Surrogate-model predictions

body-centered tetragonal In (101)/cubic AuZn (100)
functional: ML-predicted r2SCAN+rVV10
work of interfacial separation: 1.72 J m-2

interface between Ni (111) and B-type pentoxide-structured Ta₂O₅ (110)
functional: ML-predicted r2SCAN+rVV10
remark: this method failed a lab check: a work of adhesion's change between two substrates
work of separation (WoS): 1.33 J m-2

cubic HfRu (110)/rhombohedral SrCN₂ (011̄2)
functional: ML-predicted r2SCAN+rVV10
remark: this method failed a lab check: work of separation
work of interfacial separation: 1.19 J m-2

La(001) on NiSi2(110) (fluorite structure)
functional: ML-predicted r2SCAN+rVV10
remark: this method has passed no lab check, and failed one on pairs that react
work of separation (WoS): 2.75 J m-2

P4bm Ba2TiSi2O8(100) on R-3m RbTmO2(10-11)
functional: ML-predicted r2SCAN+rVV10
work of interfacial separation: 0.76 J m-2

cubic Ar (111)/orthorhombic Ag₂SO₄ (001)
functional: ML-predicted r2SCAN+rVV10
work of interfacial separation: 0.16 J m-2

CrB-type TaB (010)/rock-salt ThP (100)
functional: ML-predicted r2SCAN+rVV10
work of interfacial separation: 2.95 J m-2

fcc Al (100)/β-PbF₂ (111)
functional: ML-predicted r2SCAN+rVV10
remark: this method failed a lab check: work of separation
work of interfacial separation: 0.82 J m-2

bcc Nb (111)/B2 TbMg (111)
functional: ML-predicted r2SCAN+rVV10
work of interfacial separation: 2.74 J m-2

P42/mnm RuO2(100) on R-3m PdCoO2(01-12)
functional: ML-predicted r2SCAN+rVV10
work of interfacial separation: 1.24 J m-2

hexagonal YCu₅ (101̄0)/hexagonal VB₂ (101̄1)
functional: ML-predicted r2SCAN+rVV10
work of interfacial separation: 3.01 J m-2

Fe(110) on Si-ended Ti3SiC2(0001) (312 MAX structure)
functional: ML-predicted r2SCAN+rVV10
remark: this method has passed no lab check, and failed one on pairs that react
work of separation (WoS): 4.47 J m-2

cubic ScS (100)/emplectite BiCuS₂ (001)
functional: ML-predicted r2SCAN+rVV10
remark: this method failed a lab check: work of separation
work of interfacial separation: 1.11 J m-2

hexagonal SrPd₅ (101̄0)/rhombohedral Pt₂Te₃ (0001)
functional: ML-predicted r2SCAN+rVV10
work of interfacial separation: 1.76 J m-2

δ-NbN (100)/chalcopyrite-type CuPN₂ (101)
functional: ML-predicted r2SCAN+rVV10
remark: this method failed a lab check: work of separation
work of interfacial separation: 2.2 J m-2

orthorhombic Ru₂Si (100)/tetragonal Tb₂O₂Te (102)
functional: ML-predicted r2SCAN+rVV10
remark: this method failed a lab check: work of separation
work of interfacial separation: 2.21 J m-2

tetragonal V₃B₂ (110)/cubic MgSe (100)
functional: ML-predicted r2SCAN+rVV10
remark: this method failed a lab check: work of separation
work of interfacial separation: 1.88 J m-2

stannite Cu₂CdSnTe₄ (001)/tetragonal Cs₂HgO₂ (001)
functional: ML-predicted r2SCAN+rVV10
work of interfacial separation: 0.26 J m-2

cubic InAs (100)/cubic BaZrO₃ (100)
functional: ML-predicted r2SCAN+rVV10
work of interfacial separation: 1.11 J m-2

marcasite-type OsSb₂ (110)/perovskite GdGaO₃ (001)
functional: ML-predicted r2SCAN+rVV10
work of interfacial separation: 0.66 J m-2

I41/amd YSi2(101) on R-3c Ni3C(11-23)
functional: ML-predicted r2SCAN+rVV10
work of interfacial separation: 3.35 J m-2

cubic Cu₃Au (100)/cubic ZrB₁₂ (100)
functional: ML-predicted r2SCAN+rVV10
work of interfacial separation: 3.72 J m-2

Pm-3m VRh3(110) on Pm-3n Nb3Pt(110)
functional: ML-predicted r2SCAN+rVV10
work of interfacial separation: 5.76 J m-2

C15 NdPt₂ (110)/hexagonal Tc (0001)
functional: ML-predicted r2SCAN+rVV10
work of interfacial separation: 3.58 J m-2

monoclinic Nb₂Se₃ (101̄)/cubic AcH₂ (111)
functional: ML-predicted r2SCAN+rVV10
work of interfacial separation: 1.32 J m-2

bcc K (111)/orthorhombic BaPdS₂ (010)
functional: ML-predicted r2SCAN+rVV10
remark: this method failed a lab check: work of separation
work of interfacial separation: 0.7 J m-2

MAX-phase Ti₂AlN (101̄0)/bcc W (100)
functional: ML-predicted r2SCAN+rVV10
work of interfacial separation: 2.75 J m-2

fcc Cu (111)/monoclinic Pt₅Se₄ (001)
functional: ML-predicted r2SCAN+rVV10
work of interfacial separation: 1.93 J m-2

interface between Cr (110) and molybdenum disilicide-structured WSi₂ (110)
functional: ML-predicted r2SCAN+rVV10
remark: this method has passed no lab check, and failed one on pairs that react
work of separation (WoS): 4.56 J m-2

Fd-3m LaRh2(111) on C2/m Nb2Se(100)
functional: ML-predicted r2SCAN+rVV10
work of interfacial separation: 2.12 J m-2

fcc Co (111)/cubic Ca (100)
functional: ML-predicted r2SCAN+rVV10
work of interfacial separation: 2.55 J m-2

tetragonal SrGa₄ (112)/cubic Ir (110)
functional: ML-predicted r2SCAN+rVV10
work of interfacial separation: 3.76 J m-2